The numbers that follow are not calculations or measurements: all are machine-learned estimates of what the specified method would give. Some random noise has been added.

What does ML-predicted r2SCAN give for the best-site segregation energy (interface minus semiconductor interior) of an extra Zr atom between lattice sites at the Si(001) face beneath a layer of HfRu (remark: an idealized interface)? about -2.00 eV.
The segregation energy (negative when the best interface site is more stable than a site inside the semiconductor) for an extra C atom between lattice sites at the interface of NbCr2 (relaxed from COD 1524739) on Si(001) (remark: an idealized interface), according to ML-predicted r2SCAN, is -2.4 eV.
According to ML-predicted r2SCAN, the dopant segregation energy for the ScB12/Si(001) heterointerface hosting As on a host lattice site (remark: an idealized interface) equals -0.7 eV.
Our ML-predicted r2SCAN estimate of the segregation energy per dopant atom for the Ru interstitial sitting between the Mo8P5 film and the Si(111) surface (remark: an idealized interface) is -2.1 eV.
The table lists the ML-predicted r2SCAN segregation energy for an extra Ni atom between lattice sites at the junction of Ti2Cu3 and Si(110) (remark: an idealized interface) as -1.6 eV.
Applied to one Zn atom in an interstitial position at the interface of Si(110) with an overlayer of TaB (remark: an idealized interface), ML-predicted r2SCAN gives the segregation energy (final minus initial energy as the dopant leaves the semiconductor interior for the best interface site) as -2.1 eV.
System: Sn substituting for Si where amorphous La0.9Ga0.1O1.5 meets SiGe(001) (remark: an idealized interface; a learned potential made the glass); functional: ML-predicted r2SCAN; segregation energy (negative when the best interface site is more stable than a site inside the semiconductor): -0.4 eV.
As for an extra Sc atom between lattice sites in the interfacial region of ZrZn/Ge(110) (remark: an idealized interface), the interfacial segregation energy (energy at the preferred interface site, taking the semiconductor interior as zero) with ML-predicted r2SCAN comes out at -1.6 eV.
Estimated best-site segregation energy (interface minus semiconductor interior) for an interstitial Sc atom placed at the Cr-on-Ge(001) interface (remark: an idealized interface) (ML-predicted r2SCAN): about -2.56 eV.
If you need the segregation energy (dopant energy at the best interface site minus that inside the semiconductor) for one Ta atom in an interstitial position in the interfacial region of Pd5B2/Si(001) (remark: an idealized interface), ML-predicted r2SCAN gives about -2.6 eV.
The entry for one Cr atom in an interstitial position sitting between the amorphous AlO1.29N0.14 film and the Si(001) surface (remark: an idealized interface; a learned potential made the glass) records the ML-predicted r2SCAN interface segregation energy (referenced to the dopant inside the semiconductor, negative if the best interface site attracts it) as 0.14 eV.
Evaluating the energy of segregation (dopant at the optimal interface site minus dopant in the semiconductor) for interstitial Ti in the interfacial region of amorphous Hf0.5Zr0.5O1.45N0.36/Si(001) (remark: an idealized interface; a learned potential made the glass) with ML-predicted r2SCAN gives -2.6 eV.
